Pb3HgS4 (R-3m) / ML-r2SCAN+rVV10 / incompressibility 63 GPa